A fitted model's guesses for possibly hypothetical materials

ML-r2SCAN on a learned potential's paths run on Nb2Ru5GaAs2 (P4/mbm), Ru migration by the interstitial mechanism, path: the easiest finished: barrier height for migration = 0.64 eV